Surrogate-model predictions for materials that may not exist (not first-principles results)

| crystal | symmetry | theory | remark | result |
|---|---|---|---|---|
| Sc2HfSe4 | I-43m | ML-r2SCAN+rVV10 | - | modulus of rigidity 37.8 GPa |
| platinum(111) contact to 1L-MoSe2 | - | ML-r2SCAN+rVV10 with HSE06 band edges | this method failed a lab check | n-type Schottky barrier 1.02 eV |
| amorphous aluminum tungsten oxide (W/(Al+W) = 0.19) | - | ML-r2SCAN with HSE06's shift | a learned potential made the glass; this method failed a lab check | predicted band gap energy by the Tauc method 4.34 eV |
| Ba0.5Pb0.5Hf0.75Sn0.25O3/SrSn0.5Ti0.5O3 on KTaO3(001) | - | an ML model of a dielectric-dependent hybrid with spin–orbit coupling | this method failed a lab check | valence band offset (first layer relative to the second layer) 0.72 eV |